Machine-learning estimates, not calculations

Formula & Theory & Remark & Work of separation [J/m²] \\
\hline
cubic HfC(100) on cubic BaS(100) & ML-r²SCAN+rVV10 & this method failed a lab check: work of separation & 0.8 \\
α-Al(100) on monoclinic BiSe$_{2}$(100) & ML-r²SCAN+rVV10 & this method failed a lab check: work of separation & 1.3 \\
tetragonal Ta$_{5}$Si$_{3}$(101) on cubic YH$_{2}$(110) & ML-r²SCAN+rVV10 & - & 2.6 \\
tetragonal Ta$_{2}$Si(101) on hexagonal TiB$_{2}$(10-12) & ML-r²SCAN+rVV10 & - & 4.2 \\
Pna21 MgGeN2(100) on C2/m In2Ge2O7(110) & ML-r²SCAN+rVV10 & - & 1.9 \\
rhombohedral Ti$_{5}$Al$_{2}$C$_{3}$(0001) on trigonal Ta$_{2}$C(10-10) & ML-r²SCAN+rVV10 & - & 5.8 \\
cubic Fe$_{4}$N(100) on cubic Laves phase HfMo$_{2}$(100) & ML-r²SCAN+rVV10 & - & 4.9 \\
cubic ScAuSn(100) on trirutile MgSb$_{2}$O$_{6}$(001) & ML-r²SCAN+rVV10 & - & 3.7 \\
Fm-3m CaSe(100) on I4mm Pb2ZrTiO6(110) [perovskite (100)] & ML-r²SCAN+rVV10 & - & 1.5 \\
Fm-3m PaN(100) on Pnma SrHfO3(010) & ML-r²SCAN+rVV10 & this method failed a lab check: work of separation & 1.9 \\
hexagonal YSi$_{2}$(10-10) on rhombohedral Ni$_{3}$S$_{2}$(01-12) & ML-r²SCAN+rVV10 & - & 2.6 \\
bct In(001) on hexagonal Nb$_{5}$N$_{6}$(10-10) & ML-r²SCAN+rVV10 & - & 2.1 \\
P-62m Pd2Si(0001) on Pnma Pd3B(010) & ML-r²SCAN+rVV10 & - & 3 \\
Cmcm Zr3AlN(001) on Cmcm VB(010) & ML-r²SCAN+rVV10 & - & 4.1 \\
trigonal SrMg$_{2}$N$_{2}$(0001) on 4H-CdBr$_{2}$(0001) [4H polytype] & ML-r²SCAN+rVV10 & - & 0.3 \\
tetragonal Zr$_{3}$Te(110) on orthorhombic LaLuO$_{3}$(100) & ML-r²SCAN+rVV10 & this method failed a lab check: work of separation & 2.1 \\
Im-3m W(110) on P63/mmc Tc(10-11) & ML-r²SCAN+rVV10 & - & 6 \\
Fm-3m MgO(100) on Fm-3m TbN(100) & ML-r²SCAN+rVV10 & - & 0.6 \\
P63/mmc Mg(10-10) on Pnma NiSi(001) & ML-r²SCAN+rVV10 & - & 2.3 \\
orthorhombic ZrPtGe(100) on orthorhombic Ca$_{2}$SnO$_{4}$(010) & ML-r²SCAN+rVV10 & this method failed a lab check: work of separation & 3.6 \\
P63/mmc La(0001) on F-43m ScAuSn(100) & ML-r²SCAN+rVV10 & this method failed a lab check: work of separation & 2.3 \\
Fm-3m LiI(110) on I-42m Cu2CdGeTe4(110) & ML-r²SCAN+rVV10 & - & 0.5 \\
hexagonal Ti(10-11) on 1:2 ordered perovskite Ba$_{3}$MgNb$_{2}$O$_{9}$(01-11) & ML-r²SCAN+rVV10 & this method failed a lab check: work of separation & 3.1 \\
tetragonal ZnSiAs$_{2}$(110) on ilmenite-type CaSnO$_{3}$(10-14) & ML-r²SCAN+rVV10 & - & 1.5 \\